ML-r²SCAN predicts that Ca2MnF6 [Cmce] (remark: without LO-TO splitting) has a highest-frequency Γ mode without LO–TO splitting of 463 1/cm.

ML-r²SCAN predicts that triclinic C$_9$H$_{24}$Cl$_2$N$_2$O [P$\bar{1}$] (remark: without LO-TO splitting) has a highest-frequency Γ mode without LO–TO splitting of 3454 1/cm.

ML-r2SCAN+U gives tetragonal Mn$_3$Sr$_4$O$_8$Cl$_2$ [I4/mmm] (remark: without LO-TO splitting) a highest-frequency Γ mode without LO–TO splitting of 637 1/cm.

ML-r²SCAN gives monoclinic GaYSrS$_4$ [P2$_1$/m] (remark: without LO-TO splitting) a highest-frequency Γ mode without LO–TO splitting of 392 1/cm.

ML-HSE06 predicts that orthorhombic Ba$_2$La$_2$Te$_5$ [Pnma] (remark: without LO-TO splitting) has a highest-frequency Γ mode without LO–TO splitting of 153 1/cm.

ML-r2SCAN+rVV10 gives RbCa6Sn3Te11 [R-3m] (remark: without LO-TO splitting) a highest-frequency Γ mode without LO–TO splitting of 213 1/cm.

ML-r²SCAN gives cubic CoSnTe$_5$Ru$_2$ [F$\bar{4}$3m] (remark: without LO-TO splitting) a highest-frequency Γ mode without LO–TO splitting of 239 1/cm.

ML-r²SCAN predicts that GaSnF4 [C2/m] (remark: without LO-TO splitting) has a highest-frequency Γ mode without LO–TO splitting of 542 1/cm.